A fitted model's guesses (not simulated directly).

When Gd3(AlO3)S3 in Cmme is calculated with ML-r2SCAN and PBEsol, the static dielectric constant is 17. When SnO2(110) with a WS2(0001) overlayer, lattice match 2 is calculated with ML-r2SCAN+rVV10 with HSE06 band edges, the valence offset (film less substrate) is 3.1 eV. When Zn11Sn3Ge4Sb2Se10(101) surface in I-4m2 is calculated with ML-DFT-PBEsol, the surface energy is 0.5 J/m2. We ran ML-r2SCAN, from the Fermi surface on Y3Co2Cu2Ni8 in P3m1 and found that its mean plasma frequency is 2.6 eV. When Ba2CeMnO5 in P21/c is calculated with ML-r2SCAN+rVV10 and HSE06, the electronic permittivity is 4.3. We ran ML-DFT-r2SCAN on La2Ga3Si3Ni2 in I4mm and found that its plasma frequency is 3.7 eV. When Cr3Rh on a HfO2 substrate, interfacial oxygen 2 nm⁻² is calculated with ML-DFT-r2SCAN (remark: a learned potential made the glass; this method failed a lab check), the effective work function is 4.3 eV. We ran ML-DFT-r2SCAN on amorphous Si62Al38 oxynitride with 5% N (remark: a learned potential made the glass) and found that its static dielectric constant is 5.3. When mazorite (Ba3(PO4)2) is calculated with ML-DFT-r2SCAN, the mean linear thermal expansion at 300 K is 15 ppm/K. We ran ML-r2SCAN+rVV10 on Li2S in R3 and found that its mean electron effective mass is 0.5 m_e. When Ti2ZnAl(111) surface in Fm-3m is calculated with ML-DFT-r2SCAN, the work function is 3.9 eV. We ran ML-DFT-r2SCAN on a neutral vacancy on the Cu sublattice (V(Cu)) in Cu20Si7 in R-3 (in the copper-rich limit) and found that its formation energy is 0.2 eV.